Rough figures, taken from calculations and perturbed at random

hexagonal GaN, complex of Sc substituting for Ga and a vacant N site | approximate HSE06 | binding energy of the +1 complex: -0.01 eV
monoclinic HfO2 [P21/c], interstitial N beside a S atom occupying an O site | approximate HSE06 (remark: S_O–N_i(+6) may not be converged; S_O–N_i can rearrange into a lower defect; N_i can rearrange into a lower defect; a level of S_O–N_i may be missing) | charge-conserving binding energy for S_O(+4) + N_i(+2) → S_O–N_i(+6): -1.02 eV
diamond cubic Si, aluminum on the silicon site next to a silicon interstitial | approximate HSE06 (remark: Al_Si–Si_i(+1) has rearranged away from the named sites) | binding energy (positive if they attract) (between neutral defects): 2.31 eV
CuAu-type InGaAs2, Si_In-V_In complex, an ordered alloy | approximate HSE06 (remark: v_In can rearrange into a lower defect) | binding energy associated with Si_In(+1) + v_In(-2) + e⁻ → Si_In–v_In(-2): 0.76 eV
β-Ga2O3, one Fe atom in place of a host Ga atom next to an interstitial Li atom | approximate HSE06 | binding energy associated with Fe_Ga(-1) + Li_i(+1) → Fe_Ga–Li_i(0): 0.74 eV
hexagonal La2O3 [P-3m1], Si on La's site next to Si on La's site | approximate HSE06 (remark: the host may rearrange around Si_La–Si_La(-2)) | complex binding energy, Si_La(-1) + Si_La(-1) → Si_La–Si_La(-2): 0.98 eV
wurtzite AlN [P63mc], Ge on the Al site paired with the N vacancy | approximate HSE06 | binding energy (attraction positive) for Ge_Al(+1) + v_N(-1) → Ge_Al–v_N(0): 2.51 eV
hafnon, HfSiO4, Si on the Hf sublattice in the first coordination shell of one N atom in place of a host O atom | approximate HSE06 | energy released by the reaction N_O(0) + Si_Hf(0) → N_O–Si_Hf(0): 0.71 eV
Hf0.5Zr0.5O2 in hafnia's polar orthorhombic form, with Hf and Zr in alternate (001) planes, La substituting for Zr with substitutional C on the O site as its nearest neighbour | approximate HSE06 | binding energy (positive if they attract) (C_O(+1) + La_Zr(-1) → C_O–La_Zr(0)): 0.54 eV
3C-SiC, complex of substitutional B on the Si site and a vacant C site at nearest-neighbour separation | approximate HSE06 | fixed-charge binding energy (q = +1): 2.22 eV
diamond-cubic Ge [Fd-3m], N_Ge substitutional defect immediately neighbouring the F_i defect | approximate HSE06 | binding energy in the neutral charge state: 1.96 eV
monoclinic ZrO2, Ge_Zr-Sr_Zr complex | approximate HSE06 (remark: the host may rearrange around Ge_Zr–Sr_Zr(0); the host may rearrange around Sr_Zr(0)) | pair binding energy at total charge 0: 1.78 eV
α-quartz SiO2, C_O-Li_i pair | approximate HSE06 (remark: the host may rearrange around C_O–Li_i(+3); C_O–Li_i(+3) may not be converged) | energy gain upon C_O(+2) + Li_i(+1) → C_O–Li_i(+3): -1.47 eV
zinc-blende SiGe, 1NN complex of B on the Ge sublattice with Sb occupying one Si site, an ordered alloy | approximate HSE06 | charge-neutral pair binding energy: 1.6 eV
tetragonal SrTiO3 [I4/mcm], F in place of one O atom next to a vacancy on the O site | approximate HSE06 (remark: sensitive to the host's soft mode; the perfect host can distort, which the reference lacks) | charge-neutral pair binding energy: 0.32 eV
zinc-blende ZnS, silver in place of one zinc atom paired with substitutional sodium on the zinc sublattice | approximate HSE06 | complex binding energy for total charge 0: 1.09 eV
wurtzite ZnO [P63mc], F on O's site next to F on O's site | approximate HSE06 | pair binding energy for a Fermi level at the valence band's top: -0.18 eV
sinoite (Si2N2O), complex of a B_Si substitution and a H atom at an interstitial site | approximate HSE06 | complex binding energy for total charge +1: 0.75 eV
C [Fd-3m], complex of Al in place of one C atom and As replacing a C atom | approximate HSE06 | binding energy with pair and constituents neutral: 3.46 eV
zinc-blende InP [F-43m], nearest-neighbour configuration of a vacant In site and N at a site normally held by P | approximate HSE06 (remark: N_P–v_In can rearrange into a lower defect; v_In can rearrange into a lower defect) | complex binding energy, N_P(0) + v_In(-2) → N_P–v_In(-2): 0.31 eV
MgO [Fm-3m], Al on Mg's site next to B on Mg's site | approximate HSE06 (remark: Al_Mg–B_Mg can rearrange into a lower defect) | association energy for Al_Mg(+1) + B_Mg(0) → Al_Mg–B_Mg(+1): 0.32 eV
c-BN, Mg on the B sublattice as a nearest neighbour of the H interstitial | approximate HSE06 | binding energy (attraction positive) for Mg_B(-1) + H_i(+1) → Mg_B–H_i(0): 2.18 eV
zinc-blende AlAs, O_As-V_Al pair | approximate HSE06 (remark: v_Al can rearrange into a lower defect) | binding energy (positive if they attract) (O_As(+1) + v_Al(0) → O_As–v_Al(+1)): 0.8 eV
zinc-blende GaP, Si_Ga-V_Ga pair | approximate HSE06 (remark: Si_Ga–v_Ga can rearrange into a lower defect; v_Ga can rearrange into a lower defect) | binding energy (positive if they attract) (Si_Ga(+1) + v_Ga(-3) → Si_Ga–v_Ga(-2)): 0.97 eV
rutile SnO2, nearest-neighbour configuration of the Zn_Sn substitutional defect and Ga substituting for Sn | approximate HSE06 (remark: the host may rearrange around Ga_Sn–Zn_Sn(0); the host may rearrange around Zn_Sn(+2)) | pair binding energy for a Fermi level at the valence band's top: 0.43 eV
α-Al2O3, Y on the Al sublattice next to Mg at a site normally held by Al | approximate HSE06 | reaction energy gain for Mg_Al(+1) + Y_Al(+1) → Mg_Al–Y_Al(+2): 0.34 eV
bixbyite Y2O3, single Y vacancy paired with the F_O substitutional defect at nearest-neighbour distance | approximate HSE06 | binding energy for all-neutral constituents: 3.84 eV
alpha-CaF2, O on the F site paired with a F interstitial | approximate HSE06 (remark: O_F–F_i(+2) has rearranged away from the named sites; the host may rearrange around O_F(+2)) | pair binding energy at total charge +2: 1.55 eV
zinc-blende GaAs [F-43m], V_Ga-H_i pair | approximate HSE06 (remark: v_Ga–H_i can rearrange into a lower defect; v_Ga can rearrange into a lower defect) | charge-neutral pair binding energy: 2.49 eV
cubic In2O3, complex of silicon substituting for indium and zirconium on the indium site | approximate HSE06 | complex binding energy with E_F at the conduction band's bottom: -0.02 eV
quartz-type GeO2, Al on Ge's site next to N on O's site | approximate HSE06 | complex binding energy, Al_Ge(-1) + N_O(-1) → Al_Ge–N_O(-2): -0.85 eV